Surrogate-model predictions

Within surrogate HSE06, the 1NN complex of Fe on the In sublattice with the F_i defect in bixbyite In2O3 (remark: shallow levels aren't counted) is found to have a 0/-1 level below the conduction band minimum of 1.34 eV. Substitutional Li on the Si site immediately neighbouring the Cr_i defect in diamond cubic Si in Fd-3m was studied in estimated HSE06, where its binding energy (positive if they attract) (Li_Si(0) + Cr_i(+1) → Li_Si–Cr_i(+1)) equals 1.66 eV.